# ML estimates for possibly hypothetical materials (not first-principles results)

crystal, space group, method, r2SCAN+SOC band gap [eV]
Na₁₂AlB₃H₁₆O₈, Cc, ML-r2SCAN+SOC, 4.06
ordered K₁.₅Na₀.₅MoO₄, C2/c, ML-r2SCAN+SOC, 4.94
Ba5Ta2O10, Cmc21, ML-r2SCAN+SOC, 3.47
BaHf(AsO₄)₂, P3̄, ML-r2SCAN+SOC, 4.92
GaBS₂, R3̄m, ML-r2SCAN+SOC, 1.61
LaAsSe3, P21, ML-r2SCAN+SOC, 1.17
Mn₃H₉Cl₂N₅, P1̄, ML-r2SCAN+SOC, 1.88
Mg₂TiSnP₃N, Pmn2₁, ML-r2SCAN+SOC, 0.90
BaSiN₂, I4̄2d, ML-r2SCAN+SOC, 3.23
KLa(O₂)₂, C2/m, ML-r2SCAN+SOC, 3.21
C₂₆H₂₈N₄O₁₀, P1̄, ML-r2SCAN+SOC, 2.45
Cs₄Y₃ScS₈, R3̄m, ML-r2SCAN+SOC, 2.23
lead(IV) sulfide (PbS₂), C2/c, ML-r2SCAN+SOC, 0.88
Cs₂Bi(IO₃)₅, Aem2, ML-r2SCAN+SOC, 3.12
lutetium pyrogermanate (Lu₂Ge₂O₇), Fd3̄m, ML-r2SCAN+SOC, 4.12
LiRhF₄, Cmmm, ML-r2SCAN+SOC, 1.47